These calculated values have been blurred a little, so none is exact

compound; symmetry; case; theory; remark; result
wurtzite GaN; -; C_Ga-Ca_Ga pair; approximate HSE06; -; binding energy (positive if they attract) (Fermi level at mid-gap) 1.65 eV
bulk 2H-WS2; -; vacancy of S next to interstitial H; approximate HSE06; -; association energy for v_S(0) + H_i(0) → v_S–H_i(0) 2.23 eV
zinc-blende GaAs; -; S_As-V_Ga complex; approximate HSE06; v_Ga can rearrange into a lower defect; equilibrium binding energy at mid-gap 1.25 eV
germanium; -; As substituting for Ge paired with a F_i interstitial; approximate HSE06; -; binding energy (positive if they attract) (Fermi level at the valence band's top) 0.36 eV
diamond cubic Si; -; nearest-neighbour pair of the Ge_Si substitutional defect and one Bi atom in place of a host Si atom; approximate HSE06; -; binding energy in the neutral charge state -0.42 eV
zinc-blende ZnS; -; 0 state of diffusing Ge interstitials; approximate r2SCAN; -; migration energy (in all three dimensions) 1.3 eV
bixbyite In2O3; -; Ge_In-Mg_In complex; approximate HSE06; -; ε(+1/0) above the valence band maximum 0.48 eV
h-BN; -; C_B substitutional defect and C at a site normally held by N side by side; approximate HSE06; -; thermodynamic charge transition level (0/-1) from the valence band 5.52 eV
hexagonal La2O3; P-3m1; nearest-neighbour configuration of F at a site normally held by O and Zr on the La sublattice; approximate HSE06; -; ε(0/-1) referenced to the valence band edge 4.78 eV
cubic Sc2O3; Ia-3; N on O's site next to Si on Sc's site; approximate HSE06; -; complex binding energy, N_O(0) + Si_Sc(+1) → N_O–Si_Sc(+1) 1.53 eV
α-quartz SiO2; -; one Sn atom in place of a host Si atom directly beside one F atom in an interstitial position; approximate HSE06; "Sn_Si–F_i(+1) can rearrange into a lower defect; Sn_Si–F_i can rearrange into a lower defect; the host may rearrange around Sn_Si–F_i(+1)"; distance of the +1/0 level below the conduction band 7.22 eV
baddeleyite-type HfO2; -; Ta in place of one Hf atom beside a C atom occupying an O site; approximate HSE06; -; binding energy (positive if they attract) (C_O(-2) + Ta_Hf(0) → C_O–Ta_Hf(-2)) 0.14 eV
HfZrO4; Pc; N on the O site, an ordered alloy; approximate HSE06; -; transition level above valence band (+3/+2) 2.06 eV
zinc-blende ZnTe; -; interstitially diffusing Be, q = +2; approximate r2SCAN; -; hopping barrier for long-range diffusion (in all three dimensions) 0.5 eV
wurtzite AlN; P63mc; Zr_Al-V_N complex; approximate HSE06; -; E(0/-1) − E_VBM 4 eV
4H-SiC; -; Mg on Si's site next to interstitial C; approximate HSE06; Mg_Si–C_i can rearrange into a lower defect; transition level above valence band (-1/-2) 2.3 eV
wurtzite ZnO; -; N at an O site beside N at an O site; approximate HSE06; "the host may rearrange around N_O–N_O(+3); the host may rearrange around N_O(+3)"; stabilization energy of the pair in N_O(0) + N_O(+3) → N_O–N_O(+3) 4.08 eV
zinc-blende InP; -; nearest-neighbor pair of a Mg atom occupying an In site and a Mg_In substitution; approximate HSE06; the host may rearrange around Mg_In–Mg_In(0); binding energy of the neutral pair -0.08 eV
InGaZnO4; P2/m; first-neighbour pair formed by an empty Ga lattice site and Sn at a site normally held by In, an ordered alloy; approximate HSE06; "Sn_In–v_Ga(+3) can rearrange into a lower defect; the host may rearrange around Sn_In–v_Ga(+3); the host may rearrange around v_Ga(0); v_Ga can rearrange into a lower defect"; binding energy (positive if they attract) (Sn_In(+1) + v_Ga(0) + 2 h⁺ → Sn_In–v_Ga(+3)) 0.95 eV
monoclinic ZrO2; -; Y on Zr's site; approximate HSE06; the host may rearrange around Y_Zr(+1); (+1/0) level measured from the valence band maximum 0.41 eV
beta-Si3N4; -; complex of B replacing a Si atom and a Mg_Si substitution; approximate HSE06; the host may rearrange around B_Si–Mg_Si(+1); energy released by the reaction B_Si(0) + Mg_Si(0) + h⁺ → B_Si–Mg_Si(+1) 1.4 eV
α-Al2O3; R-3c; N on the O sublattice and substitutional Ge on the Al site on neighbouring sites; approximate HSE06; Ge_Al–N_O(+4) may not be converged; defect-pair binding energy for Ge_Al(+1) + N_O(+3) → Ge_Al–N_O(+4) -1.48 eV
α-quartz GeO2; P3121; Y substituting for Ge adjacent to substitutional Y on the Ge site; approximate HSE06; Y_Ge can rearrange into a lower defect; charge-conserving binding energy for Y_Ge(0) + Y_Ge(0) → Y_Ge–Y_Ge(0) 2.59 eV
zinc-blende CdTe; -; complex of substitutional In on the Cd sublattice and an extra, interstitial H atom; approximate HSE06; -; binding energy (positive if they attract) (Fermi level at mid-gap) -0.25 eV
β-Ga2O3; C2/m; nearest-neighbor pair of substitutional N on the O sublattice and a N_O substitution; approximate HSE06; -; transition level below conduction band (+2/0) 1.73 eV
fluorite CaF2; -; 1NN complex of a single Y atom replacing Ca with the La-on-Ca substitution; approximate HSE06; "the host may rearrange around La_Ca–Y_Ca(-1); the host may rearrange around La_Ca–Y_Ca(-2); at or just beyond a band edge in HSE06"; -1/-2 ionization level above the VBM 10.03 eV
zircon-type HfSiO4; -; O vacancy adjacent to Al at a site normally held by Si; approximate HSE06; -; binding energy of the complex formed via Al_Si(-1) + v_O(-2) → Al_Si–v_O(-3) -1.44 eV
BeO; P63mc; Cu migration by the interstitial mechanism, wurtzite, charge +1; approximate r2SCAN; -; energy barrier for diffusion (excluding formation) (within the (0 0 1) plane) 0.31 eV
rutile SnO2; -; calcium in place of one tin atom; approximate HSE06; -; transition level above valence band (0/-1) 0.91 eV
bulk 2H-WSe2; -; complex of chlorine at a selenium site and rhenium on the tungsten site; approximate HSE06; the donor level of Re_W is probably too deep; binding energy of the complex formed via Cl_Se(+1) + Re_W(+1) → Cl_Se–Re_W(+2) -0.32 eV
rutile TiO2; -; Mg on Ti's site next to interstitial H; approximate HSE06; sensitive to the host's soft mode; binding energy evaluated at the host's own trapped electron's level 0.32 eV
bixbyite Y2O3; -; Al on Y's site next to F on O's site; approximate HSE06; -; E_B (neutral) 0.91 eV